| Crystal | Method | Remark | E_v(first layer) - E_v(second layer) [eV] |
|---|---|---|---|
| GaAs0.9375P0.0625/Hg0.0625Zn0.9375Se0.9375Te0.0625, coherently strained to (001)-oriented GaAs | ML-HSE06 + SOC | this method failed a lab check | 0.62 |
| CdS0.5Se0.5/AlSb on GaSb(110) | ML-HSE06 + SOC | this method failed a lab check | -1.43 |